Machine-learning estimates, not calculations

- Ca₂ZnN₂(001) [I4/mmm] covered by NbTe₂(10-1) [C2/m]: ML-estimated r²SCAN+rVV10 (remark: this method failed a lab check: work of separation) work of separation 0.4 J/m²
- Pm-3m BaMoO3(100) on Pca21 Bi2MoO6(110): ML-estimated r²SCAN+rVV10 (remark: this method failed a lab check: work of separation) work of separation 1.5 J/m²
- Fe(110) bonded to TaC(001): ML-estimated r²SCAN+rVV10 (remark: this method has passed no lab check, and failed one on pairs that react) work of separation 3.4 J/m²
- HoTl(100) [Pm-3m] covered by YAg(100) [Pm-3m]: ML-estimated r²SCAN+rVV10 work of separation 2.8 J/m²
- Ba₂PdF₆(100) [Cmce] covered by Ca₄P₂O(001) [I4/mmm]: ML-estimated r²SCAN+rVV10 work of separation 1.3 J/m²
- TiAl(101) bonded to rutile-structured GeO₂(110): ML-estimated r²SCAN+rVV10 (remark: this method failed a lab check: a work of adhesion's change between two substrates) work of separation 2.2 J/m²
- C2 Ni5Ge3(100) on P4/mcc NbTe4(100): ML-estimated r²SCAN+rVV10 work of separation 1.8 J/m²
- Co₂MnSi(110) [Fm-3m] covered by LaBi(100) [Fm-3m]: ML-estimated r²SCAN+rVV10 work of separation 1.9 J/m²
- Ti₂O(10-10) [P-3m1] covered by CuSe₂(010) [Pnnm]: ML-estimated r²SCAN+rVV10 work of separation 4.7 J/m²
- Pb(001) bonded to Al-terminated LiAlO₂(101): ML-estimated r²SCAN+rVV10 (remark: this method failed a lab check: a work of adhesion's change between two substrates) work of separation 0.6 J/m²
- Al(100) [Fm-3m] covered by Th(100) [Fm-3m]: ML-estimated r²SCAN+rVV10 work of separation 2.4 J/m²
- Fm-3m YB12(111) on Fm-3m YH2(110): ML-estimated r²SCAN+rVV10 work of separation 2.6 J/m²
- W(110) [Im-3m] covered by Y₅Ge₃(10-10) [P6₃/mcm]: ML-estimated r²SCAN+rVV10 work of separation 3.6 J/m²
- BaS(100) [Fm-3m] covered by Hf(10-11) [P6₃/mmc]: ML-estimated r²SCAN+rVV10 (remark: this method failed a lab check: work of separation) work of separation 1.1 J/m²
- Cu₃TaTe₄(100) [P-43m] covered by YRh₂(100) [Fd-3m]: ML-estimated r²SCAN+rVV10 (remark: this method failed a lab check: work of separation) work of separation 1.6 J/m²
- La₂TiO₅(001) [Pnma] covered by SrSnO₃(010) [Pnma]: ML-estimated r²SCAN+rVV10 work of separation 1.5 J/m²
- Cmcm VB(010) on Pnma Pd3B(001): ML-estimated r²SCAN+rVV10 work of separation 4.2 J/m²
- TiSe₂(0001) [P-3m1] covered by Na(110) [Im-3m]: ML-estimated r²SCAN+rVV10 work of separation 1.2 J/m²
- Ba₃GeO(010) [Pnma] covered by Ru(10-11) [P6₃/mmc]: ML-estimated r²SCAN+rVV10 (remark: this method failed a lab check: work of separation) work of separation 1.4 J/m²
- Zn(0001) on KMgF3(110) (cubic perovskite structure): ML-estimated r²SCAN+rVV10 (remark: this method failed a lab check: a work of adhesion's change between two substrates) work of separation 0.4 J/m²
- Mo₂N(100) [I4₁/amd] covered by Y₂BiO₂(103) [I4/mmm]: ML-estimated r²SCAN+rVV10 work of separation 1.9 J/m²
- I4/mmm Pt2Si(101) on P-3m1 La2O2Se(0001): ML-estimated r²SCAN+rVV10 (remark: this method failed a lab check: work of separation) work of separation 1.5 J/m²
- RhTe(10-10) [P6₃/mmc] covered by InBi(001) [P4/nmm]: ML-estimated r²SCAN+rVV10 work of separation 0.4 J/m²
- Xe(100) [Fm-3m] covered by SrCuAs(10-12) [P6₃/mmc]: ML-estimated r²SCAN+rVV10 work of separation 0.2 J/m²
- Os(10-10) [P6₃/mmc] covered by CuSe₂(101) [Pnnm]: ML-estimated r²SCAN+rVV10 work of separation 3.1 J/m²
- Pmmn Cu3Al(100) on P42/mnm MoO2(100): ML-estimated r²SCAN+rVV10 work of separation 1.5 J/m²
- FeNi₃(111) [Pm-3m] covered by MoO₂(010) [P2₁/c]: ML-estimated r²SCAN+rVV10 work of separation 2 J/m²
- Rh(100) [Fm-3m] covered by FeB(210) [Pnma]: ML-estimated r²SCAN+rVV10 work of separation 4.6 J/m²
- Cu(111) bonded to TiO2-terminated BaTiO₃(001): ML-estimated r²SCAN+rVV10 (remark: this method failed a lab check: a work of adhesion's change between two substrates) work of separation 1.2 J/m²
- Cs(111) [Im-3m] covered by W(111) [Im-3m]: ML-estimated r²SCAN+rVV10 work of separation 0.8 J/m²
- TcP₃(100) [Pnma] covered by ZnS(110) [F-43m]: ML-estimated r²SCAN+rVV10 work of separation 1.2 J/m²
- LuNbO₄(110) [C2/c] covered by Nb(100) [Im-3m]: ML-estimated r²SCAN+rVV10 (remark: this method failed a lab check: work of separation) work of separation 1.7 J/m²